Output of a DFT surrogate for possibly hypothetical materials (not first-principles results).

interface between CuZn(110) and ZrO$_2$(001) (tetragonal zirconia type); ML-r2SCAN+rVV10 with HSE06 band edges; electron barrier: 1.11 eV
Tl(0001) on GeO2(101) (rutile structure); ML-r2SCAN+rVV10 with HSE06 band edges; electron barrier: 0.52 eV
interface between Zn(0001) and thortveitite-type Y$_2$Si$_2$O$_7$(111); ML-r2SCAN+rVV10 with HSE06 band edges; electron barrier: 2.44 eV
interface between NiAl(110) and Sn-terminated orthorhombic perovskite-type CaSnO$_3$(010); ML-r2SCAN+rVV10 with HSE06 band edges; electron barrier: 1.05 eV
Rh(001) on WO3(−101) (monoclinic tungsten trioxide structure); ML-r2SCAN+rVV10 with HSE06 band edges; electron barrier: 0.06 eV
interface between Be(0001) and ZrO$_2$($\bar{1}$11) (baddeleyite type); ML-r2SCAN+rVV10 with HSE06 band edges; electron barrier: 1.45 eV
interface between CuPd(110) and BaO-terminated cubic perovskite-type BaZrO$_3$(001); ML-r2SCAN+rVV10 with HSE06 band edges; electron barrier: 2.25 eV
interface between Sb(0001) and BN(110) (zinc blende type); ML-r2SCAN+rVV10 with HSE06 band edges; electron barrier: 2.41 eV
interface between K(110) and scheelite-type SrMoO$_4$(001); ML-r2SCAN+rVV10 with HSE06 band edges; electron barrier: 0.26 eV
Os(0001) on TiO2-ended SrTiO3(001) (cubic perovskite structure); ML-r2SCAN+rVV10 with HSE06 band edges; electron barrier: 0.44 eV
interface between Co(0001) and TiO2-terminated cubic perovskite-type SrTiO$_3$(001); ML-r2SCAN+rVV10 with HSE06 band edges; electron barrier: 0.35 eV
Fe(110) on LiTaO3(11−20) (lithium niobate structure); ML-r2SCAN+rVV10 with HSE06 band edges; electron barrier: 1.28 eV
Sb(0001) on ZrO2(210) (polar orthorhombic hafnia structure); ML-r2SCAN+rVV10 with HSE06 band edges; electron barrier: 2.46 eV
interface between Tl(0001) and rock salt-type KCl(110); ML-r2SCAN+rVV10 with HSE06 band edges; electron barrier: 2.48 eV
Cu(111) on La2SiO5(100) (X1 oxyorthosilicate structure); ML-r2SCAN+rVV10 with HSE06 band edges; electron barrier: 2.85 eV
Cu(111) on CaSnO3(001) (orthorhombic perovskite structure); ML-r2SCAN+rVV10 with HSE06 band edges; electron barrier: 0.81 eV